Estimates from a network trained on simulations for known or invented materials (not simulated directly):

phosphorus hafnium silicon oxide glass (Hf/(P+Hf+Si) = 0.31, Si/(P+Hf+Si) = 0.27) by ML-r2SCAN+rVV10 (remark: a learned potential made the glass) → E_form -2.94 eV atom⁻¹
aluminum magnesium niobium oxide glass (Mg/(Al+Mg+Nb) = 0.12, Nb/(Al+Mg+Nb) = 0.04) by ML-r2SCAN+rVV10 (remark: a learned potential made the glass) → E_form -3.18 eV atom⁻¹
SiBC glass (atomic ratio Si:B:C = 19:17:64, ρ = 2.627 g/cm³) by ML-r2SCAN+rVV10 (remark: a learned potential made the glass) → E_form 0.44 eV atom⁻¹
amorphous Co63Si37 oxide by ML-r2SCAN+rVV10 (remark: a learned potential made the glass) → E_form -2.27 eV atom⁻¹
amorphous P51Ta21Zr20Si8 oxide by ML-r2SCAN+rVV10 (remark: a learned potential made the glass) → E_form -2.81 eV atom⁻¹
amorphous P35H37N21C7 at 2.038 g/cm³ by ML-r2SCAN+rVV10 (remark: a learned potential made the glass) → E_form -0.28 eV atom⁻¹
Al–B–H glass (28 at.% Al, 23 at.% B and 49 at.% H, ρ = 1.639 g/cm³) by ML-r2SCAN+rVV10 (remark: a learned potential made the glass) → E_form -0.21 eV atom⁻¹
As–Te–Se glass (26 at.% As, 64 at.% Te and 10 at.% Se) by ML-r2SCAN+rVV10 (remark: a learned potential made the glass) → E_form 0.11 eV atom⁻¹
aluminum magnesium oxide glass (Mg/(Al+Mg) = 0.31) by ML-r2SCAN+rVV10 (remark: a learned potential made the glass) → E_form -3.15 eV atom⁻¹
amorphous Si93Nb7 oxide by ML-r2SCAN+rVV10 (remark: a learned potential made the glass) → E_form -2.97 eV atom⁻¹
amorphous La48Ta41Fe11 oxynitride with 16% N by ML-r2SCAN+rVV10 (remark: a learned potential made the glass) → E_form -3.07 eV atom⁻¹
amorphous Al70Ti18Ta12 oxide by ML-r2SCAN+rVV10 (remark: a learned potential made the glass) → E_form -3.22 eV atom⁻¹
Bi–Sb–Te glass (24 at.% Bi, 4 at.% Sb and 72 at.% Te) by ML-r2SCAN+rVV10 (remark: a learned potential made the glass) → E_form -0.04 eV atom⁻¹
zinc hafnium oxide glass (Hf/(Zn+Hf) = 0.37) by ML-r2SCAN+rVV10 (remark: a learned potential made the glass) → E_form -2.53 eV atom⁻¹
gallium indium tin hafnium oxide glass (In/(Ga+In+Sn+Hf) = 0.39, Sn/(Ga+In+Sn+Hf) = 0.12, Hf/(Ga+In+Sn+Hf) = 0.07) by ML-r2SCAN+rVV10 (remark: a learned potential made the glass) → E_form -2.02 eV atom⁻¹
LaZrSiON glass (25.9 at.% La, 10 at.% Zr, 5.9 at.% Si, 33.2 at.% O and 25 at.% N) by ML-r2SCAN+rVV10 (remark: a learned potential made the glass) → E_form -2.71 eV atom⁻¹